formula	space group	system	functional	remark	result
(101)-oriented tetragonal BiPd surface	P4/nmm	-	ML-r²SCAN+rVV10	-	tensile surface stress averaged over directions 0.93 N/m
orthorhombic PtN₅Al₆	Immm	-	ML-DFT-r2SCAN	-	transverse sound speed 4.67 km/s
monoclinic Co₇La₃B₂	C2/m	-	ML-DFT-r2SCAN	-	states at the Fermi level 0.516 per eV per atom
rhombohedral KUO₁₁N₃	R3̄c	-	ML-DFT-r2SCAN	-	highest phonon frequency 1587 cm-1
monoclinic WSeS (tungsten sulfoselenide)	Cm	-	ML-r²SCAN+rVV10 and r²SCAN	-	electron Frohlich coupling 0.0195
AgPOF2	C2/m	-	ML-r²SCAN+rVV10	-	vibrational free energy (50 K) 59.9 meV/atom
tetragonal ZrSrSeS₂	P4/mmm	-	ML-r²SCAN+rVV10 shifted to the HSE06 gap	-	refractive index at 589 nm 3.59
tetragonal Ag₂PtMg	P4/mmm	-	ML-DFT-r2SCAN	-	rms Fermi velocity 10.6 ×10⁵ m/s
tetragonal MnNb₂O₆ (manganese niobate)	P4₂/mnm	-	ML-r²SCAN+U and HSE06	-	electronic polarisability 15.1 Å³ per formula unit
rhombohedral Ru₉V₆Sc₃Y₂O₄₅	R3	-	ML-r²SCAN shifted to the HSE06 gap	-	direct absorption at 589 nm 1.2 per μm
monoclinic La₂O₆Te	C2/c	interstitial H atom	ML-r²SCAN, against HSE06's band edges	-	defect's deepest level, from the nearer band edge 1.16 eV
orthorhombic Y₄NbSbPd₂Rh₄	Cmm2	-	ML-DFT-r2SCAN	-	reflectance (633 nm) 50.8 %
orthorhombic GaF₃ (gallium trifluoride)	Cmcm	-	ML-DFT-r2SCAN	-	gap slope with pressure 84 meV/GPa
triclinic ScFe₂SbO₅	P1̄	-	ML-r²SCAN+rVV10	-	net magnetic moment 0.000 μB/atom
Si2PdSe2S4	P-6m2	-	ML-r²SCAN+rVV10 and r²SCAN	-	electron polaron binding 13 meV
orthorhombic SrK₂F₄	Pbam	-	ML-r²SCAN shifted to the HSE06 gap	-	onset of direct absorption at 10 per μm 9.22 eV
Cu2Be3Si	P63/mmc	-	ML-DFT-r2SCAN	-	Young's modulus 219 GPa
cubic UBa₆O₈	Fm3̄m	-	ML-r²SCAN+U	-	states at the Fermi level 0.149 per eV per atom
tetragonal AgBaGe₃	I4mm	-	ML-DFT-r2SCAN	-	volume 23.0 Å³/atom
YAlSi	Cmcm	-	ML-DFT-r2SCAN	-	interband ε2 (1.25 eV) 23.8
KRbNp2F12	R-3m	-	ML-r²SCAN+rVV10	-	electron mass (along c) 29 m_e
Y6Bi3SbTe2	Cm	-	ML-r²SCAN+rVV10	-	interband ε2 (1 eV) 1.80
hexagonal GaCoCe₃S₇	P6₃	-	ML-PBEsol+U	-	ionic permittivity 11.1
Ce(001) on Mo-ended Mo2B(001) (CuAl2 structure)	-	-	ML-r²SCAN+rVV10	this method failed a lab check	contact angle 0 degrees